a marcasite-type NiSb₂(110)/trigonal ZrSe₂(0001) stack was studied in ML-r2SCAN+rVV10 (remark: this method failed a lab check), where its W_sep equals 0.38 J m-2.